SrCrO4·H2O (Pbca) by ML-r2SCAN meta-GGA → effective hole mass 10.4 m0
orthorhombic AlPoCl (Pnnm, orthorhombic) by ML-r2SCAN+rVV10 → effective hole mass 0.64 m0
PdRuF5 (C2/c) by ML-r2SCAN meta-GGA → effective hole mass 2.93 m0
tetragonal Ta₂La₃O₂N₅ (I4/mmm, tetragonal) by ML-r2SCAN meta-GGA → effective hole mass 0.83 m0
triclinic Ca₂Ge₂Se₆S (P1̄, triclinic) by ML-r2SCAN+rVV10 → effective hole mass 1.38 m0
orthorhombic AgK₂I₃ (Pnma, orthorhombic) by ML-r2SCAN+rVV10 → effective hole mass 2.41 m0
rhombohedral Ca₃IO₆ (R3̄, rhombohedral) by ML-r2SCAN meta-GGA → effective hole mass 7.8 m0
monoclinic B₆H₁₄N₈O₄ (P2₁/c, monoclinic) by ML-r2SCAN+rVV10 → effective hole mass 5.2 m0
monoclinic Sr₂Rb₂TeO₆ (C2/m, monoclinic) by ML-r2SCAN meta-GGA → effective hole mass 5.4 m0
rhombohedral Cr₂HgBaO₈ (R3̄, rhombohedral) by ML-r2SCAN meta-GGA → effective hole mass 3.7 m0
Si5H6CuN3O3 (P21/c) by ML-r2SCAN+rVV10 → effective hole mass 7.2 m0
orthorhombic MnAgBaSe₂ (Cmme, orthorhombic) by ML-r2SCAN+rVV10 → effective hole mass 0.63 m0
tetragonal ordered Cs₀.₅K₁.₅Te (P4̄m2, tetragonal) by ML-r2SCAN+rVV10 → effective hole mass 4.2 m0
monoclinic Ba₄GeN₄ (C2/c, monoclinic) by ML-r2SCAN meta-GGA → effective hole mass 2.08 m0
triclinic CaBa₃Ge₂O₈ (P1, triclinic) by ML-r2SCAN meta-GGA → effective hole mass 8.6 m0
hexagonal Be₃MgCsF₉ (P6̄c2, hexagonal) by ML-r2SCAN meta-GGA → effective hole mass 15.5 m0
triclinic V₂OF₅ (P1, triclinic) by ML-r2SCAN+U → effective hole mass 11.7 m0
rhombohedral TaScZn₂O₆ (R3, rhombohedral) by ML-r2SCAN meta-GGA → effective hole mass 2.58 m0
monoclinic Sn₃Zn₄Hg₄PbO₁₆ (P2₁/c, monoclinic) by ML-r2SCAN meta-GGA → effective hole mass 3.8 m0
HgTaO4 (Pbam) by ML-r2SCAN meta-GGA → effective hole mass 2.47 m0
orthorhombic Sc₂TeSe₂ (Fddd, orthorhombic) by ML-r2SCAN+rVV10 → effective hole mass 0.36 m0
triclinic O₃₀H₂₄N₄ (P1̄, triclinic) by ML-r2SCAN+rVV10 → effective hole mass 34 m0
NbSbF10 (P-1) by ML-r2SCAN+rVV10 → effective hole mass 31.3 m0
monoclinic Ni₃Cs₄Se₂BrO₉ (Pm, monoclinic) by ML-r2SCAN+U → effective hole mass 8.2 m0